Machine-learning estimates, not calculations

Compound & Method & Remark & Result \\
\hline
PdCoO$_2$(01$\bar{1}$2) (delafossite structure)–Ce(001) interface & ML-estimated r2SCAN+rVV10 & this method has passed no lab check, and failed one on pairs that react & ideal work of separation (W$_{sep}$) 3.73 J m-2 \\
IrSi(010)/Cu$_2$ZnSiS$_4$(010) interface & ML-estimated r2SCAN+rVV10 & this method failed a lab check: work of separation & separation work 1.21 J m-2 \\
TaSi$_2$(0001) (C40 structure)–Os(0001) interface & ML-estimated r2SCAN+rVV10 & this method has passed no lab check, and failed one on pairs that react & ideal work of separation (W$_{sep}$) 4.79 J m-2 \\
GeO$_2$(100) (rutile structure)–Cr(110) interface & ML-estimated r2SCAN+rVV10 & this method failed a lab check: a work of adhesion's change between two substrates & ideal work of separation (W$_{sep}$) 3.62 J m-2 \\
P6/mmm LaZn5(0001) on I4/mcm V5Si3(110) & ML-estimated r2SCAN+rVV10 & - & separation work 3.38 J m-2 \\
Pm-3m HfIr3(110) on Pnma Sb2S3(101) & ML-estimated r2SCAN+rVV10 & this method failed a lab check: work of separation & separation work 2.76 J m-2 \\
LaGa$_2$(10$\bar{1}$1)/AlO$_2$H(100) interface & ML-estimated r2SCAN+rVV10 & this method failed a lab check: work of separation & separation work 0.51 J m-2 \\
Ar(111)/SiO$_2$(100) [I$\bar{4}$2d] interface & ML-estimated r2SCAN+rVV10 & - & separation work 0.18 J m-2 \\
WC(10$\bar{1}$0)/Hf$_2$Ge(101) interface & ML-estimated r2SCAN+rVV10 & - & separation work 3.83 J m-2 \\
Fm-3m Na2Se(111) on R-3c Cr2O3(01-12) & ML-estimated r2SCAN+rVV10 & - & separation work 0.68 J m-2 \\
Ni$_3$Si(100)/K$_2$PdCl$_4$(001) interface & ML-estimated r2SCAN+rVV10 & this method failed a lab check: work of separation & separation work 0.3 J m-2 \\
SrHfO$_3$(001) (orthorhombic perovskite structure)–Tl(0001) interface & ML-estimated r2SCAN+rVV10 & this method failed a lab check: a work of adhesion's change between two substrates & ideal work of separation (W$_{sep}$) 0.62 J m-2 \\
MoP(0001)/K$_2$PdCl$_6$(111) interface & ML-estimated r2SCAN+rVV10 & this method failed a lab check: work of separation & separation work 2.35 J m-2 \\
YbSi$_2$(11$\bar{2}$1)/Mo$_3$Al$_2$C(110) interface & ML-estimated r2SCAN+rVV10 & - & separation work 3.11 J m-2 \\
AuSn(0001)/Pd$_2$Si(0001) interface & ML-estimated r2SCAN+rVV10 & - & separation work 2.4 J m-2 \\
SrIn$_2$O$_4$(100)/BAs(111)B interface & ML-estimated r2SCAN+rVV10 & - & separation work 2.1 J m-2 \\